Machine-learning estimates, not calculations

Crystal  Symmetry  System  Method  Remark  Result
hexagonal La2O3  P-3m1  Cd on La's site next to Zr on La's site  estimated HSE06  shallow levels aren't counted  (0/+) thermodynamic transition level above the valence band edge 0.71 eV
m-ZrO2  -  C(Zr)-Cr(i) complex  ML-HSE06  shallow levels aren't counted  (4-/3-) thermodynamic transition level above the valence band edge 4.9 eV
monoclinic HfO2  P21/c  C on O's site next to I on O's site  estimated HSE06  shallow levels aren't counted  (+/2+) thermodynamic transition level above the valence band edge 2.54 eV
diamond-cubic Ge  No. 227  Ga(Ge)-Fe(i) complex  ML-HSE06  shallow levels aren't counted  (0/+) thermodynamic transition level above the valence band edge 0.06 eV
4H-SiC  -  F(C)-F(C) complex  ML-HSE06  shallow levels aren't counted  (-/0) thermodynamic transition level above the valence band edge 3.11 eV
cassiterite (SnO2)  -  As(O)-Si(Sn) complex  ML-HSE06  shallow levels aren't counted  (-/0) thermodynamic transition level above the valence band edge 2.53 eV
wurtzite ZnO  No. 186  Hf(Zn)-Ti(Zn) complex  estimated HSE06  shallow levels aren't counted  (3+/4+) thermodynamic transition level above the valence band edge 1.47 eV
monoclinic Ga2O3  -  Ge(Ga)-Ta(Ga) complex  ML-estimated HSE06  shallow levels aren't counted  (2+/3+) thermodynamic transition level above the valence band edge 3.01 eV
diamond cubic Si  Fd-3m  vacancy of Si next to interstitial C  ML-estimated HSE06  shallow levels aren't counted  (0/+) thermodynamic transition level above the valence band edge 0.27 eV
α-quartz SiO2  No. 154  Sc(Si)-O(i) complex  surrogate HSE06  shallow levels aren't counted  (0/+) thermodynamic transition level above the valence band edge 1.19 eV
C  No. 227  Al(C)-Te(C) complex  ML-estimated HSE06  shallow levels aren't counted  (0/+) thermodynamic transition level above the valence band edge 4.21 eV
tetragonal SrTiO3  -  Ga(Sr)-Li(Sr) complex  ML-estimated HSE06  shallow levels aren't counted  (2-/0) thermodynamic transition level above the valence band edge 3.22 eV
hexagonal GaN  -  As(Ga)-Cu(i) complex  ML-predicted HSE06  shallow levels aren't counted  (-/+) thermodynamic transition level above the valence band edge 3.12 eV
InGaZnO4  No. 10  Fe(Zn)-Mg(Zn) complex, an ordered alloy  ML-estimated HSE06  shallow levels aren't counted  (+/2+) thermodynamic transition level above the valence band edge 0 eV
θ-Al2O3  No. 12  Ga(Al)-C(i) complex  ML-HSE06  shallow levels aren't counted  (0/+) thermodynamic transition level above the valence band edge 3.15 eV
ordered Hf0.5Zr0.5O2  No. 7  As(Hf)-Re(Hf) complex, an ordered alloy  surrogate HSE06  shallow levels aren't counted  (-/0) thermodynamic transition level above the valence band edge 3.9 eV
c-BN  -  I(N)-O(N) complex  estimated HSE06  shallow levels aren't counted  (-/0) thermodynamic transition level above the valence band edge 5.38 eV
wurtzite BeO  No. 186  C(Be)-N(O) complex  ML-estimated HSE06  shallow levels aren't counted  (5-/3-) thermodynamic transition level above the valence band edge 9.31 eV
β-Si3N4  -  C(N)-C(Si) complex  surrogate HSE06  shallow levels aren't counted  (3-/-) thermodynamic transition level above the valence band edge 4.92 eV
cubic Sc2O3  Ia-3  Te on O's site next to Zr on Sc's site  surrogate HSE06  shallow levels aren't counted  (3-/2-) thermodynamic transition level above the valence band edge 5.69 eV
wurtzite AlN  -  Ca(Al)-Sc(Al) complex  ML-estimated HSE06  shallow levels aren't counted  (-/0) thermodynamic transition level above the valence band edge 1.08 eV